# ML estimates (not first-principles results)

Compound & Method & Interfacial energy per unit area (γ$_{int}$) [J/m^2] \\
\hline
IrTe2 on Ga2AsP(110) & ML-DFT-r2SCAN & 0.65 \\